Estimated by a model fitted to DFT

Cmcm CaTi2O4(001) on Fm-3m Th(100) by ML-estimated r2SCAN+rVV10 -> work of separation 1.75 J/m²